# Predictions of a model fitted to DFT for materials that may not exist

| formula | method | remark | interfacial cleavage energy [J m⁻²] |
|---|---|---|---|
| platinum(001)/layered boron nitride-structured boron nitride (0001) | ML-r2SCAN+rVV10 | this method failed a lab check | 0.55 |
| copper(001)/calcium fluoride (110) | ML-r2SCAN+rVV10 | this method failed a lab check | 0.53 |
| sodium(110)/lead fluoride (111) | ML-r2SCAN+rVV10 | this method failed a lab check | 0.60 |
| molybdenum(110)/lanthanum phosphate (010) | ML-r2SCAN+rVV10 | this method failed a lab check | 0.89 |
| platinum(001)/tungsten disilicide (101) | ML-r2SCAN+rVV10 | this method failed a lab check | 4.80 |
| palladium(001)/magnesium carbonate (101̄4) | ML-r2SCAN+rVV10 | this method failed a lab check | 0.66 |
| iron(110)/zirconium disilicide (001) | ML-r2SCAN+rVV10 | this method failed a lab check | 3.77 |
| Ni(001) on N-ended Ta2N(−12−11) (ε-Fe2N structure) | ML-r2SCAN+rVV10 | this method failed a lab check | 4.02 |
| Ce(111) on MoSi-ended Mo3Si(001) (A15 structure) | ML-r2SCAN+rVV10 | this method failed a lab check | 3.44 |
| rhenium(0001)/lanthanum gallate (120) | ML-r2SCAN+rVV10 | this method failed a lab check | 1.68 |
| Ni(111) on AlF3(11−20) (rhombohedral trifluoride structure) | ML-r2SCAN+rVV10 | this method failed a lab check | 0.32 |
| sodium(110)/corundum-structured alumina(011̄2) | ML-r2SCAN+rVV10 | this method failed a lab check | 0.76 |
| Os(0001) on Al-ended Ti2AlC(0001) (211 MAX structure) | ML-r2SCAN+rVV10 | this method failed a lab check | 4.66 |
| sodium(110)/vanadium disilicide (0001) | ML-r2SCAN+rVV10 | this method failed a lab check | 1.08 |
| Pt(111) on TiB(101) (FeB structure) | ML-r2SCAN+rVV10 | this method failed a lab check | 4.85 |
| Pd(001) on TaB(101) (CrB structure) | ML-r2SCAN+rVV10 | this method failed a lab check | 4.56 |
| iron(110)/diniobium carbide (0001) | ML-r2SCAN+rVV10 | this method failed a lab check | 5.09 |
| ruthenium(0001)/4H-structured silicon carbide (112̄0) | ML-r2SCAN+rVV10 | this method failed a lab check | 3.60 |
| rhodium(111)/Re-terminated rhenium diboride (0001) | ML-r2SCAN+rVV10 | this method failed a lab check | 5.67 |
| copper(111)/thorium dioxide (110) | ML-r2SCAN+rVV10 | this method failed a lab check | 0.94 |
| ruthenium aluminide (110)/sodium oxide (111) | ML-r2SCAN+rVV10 | this method failed a lab check | 0.61 |
| lanthanum(111)/gallium nitride (112̄0) | ML-r2SCAN+rVV10 | this method failed a lab check | 2.53 |
| Ni(111) on Ta2O5(100) (B-type pentoxide structure) | ML-r2SCAN+rVV10 | this method failed a lab check | 1.23 |
| titanium aluminide (101)/hafnium silicate (101) | ML-r2SCAN+rVV10 | this method failed a lab check | 1.59 |
| tin(100)/PdCoO₂(011̄1) | ML-r2SCAN+rVV10 | this method failed a lab check | 1.70 |
| lead(111)/yttrium orthosilicate (001) | ML-r2SCAN+rVV10 | this method failed a lab check | 0.57 |
| tungsten(110)/lanthanum phosphate (010) | ML-r2SCAN+rVV10 | this method failed a lab check | 0.87 |
| cobalt(0001)/vanadium carbide (110) | ML-r2SCAN+rVV10 | this method failed a lab check | 4.72 |
| TiAl(101) on Nb-ended NbB2(0001) (aluminium diboride structure) | ML-r2SCAN+rVV10 | this method failed a lab check | 4.55 |
| CuAu(101)/lead fluoride (111) | ML-r2SCAN+rVV10 | this method failed a lab check | 0.62 |
| Ag(111) on SiC(110) (zinc blende structure) | ML-r2SCAN+rVV10 | this method failed a lab check | 1.87 |
| copper(001)/ruthenium diboride (110) | ML-r2SCAN+rVV10 | this method failed a lab check | 3.55 |